Surrogate-model predictions

compound; theory; work of separation W_sep [J m⁻²]
cubic Ir(100)/D019 Ti3Al(10-10) interface; estimated r²SCAN+rVV10; 6.2